# ML estimates for real and hypothetical materials (not first-principles results)

compound & symmetry & system & functional & result \\
\hline
SbAs₇SeN₇ & P2/m, #10 & - & ML-r²SCAN & shear modulus μ 10.9 GPa \\
PuPt & R32, #155 & V_Pu×, Pu-rich & ML-r²SCAN & defect formation energy 2.75 eV \\